formula; symmetry; system; theory; result
rhombohedral ScEuO₃; #148; carriers: holes; ML-HSE06 with spin-orbit coupling where it matters, averaged at 300 K, over all directions; direction-averaged hole mass from HSE06 3.8 m_0
monoclinic InNi₄Rh₃O₁₀; #12; -; ML-r2SCAN+U; effective hole mass 3.7 m_0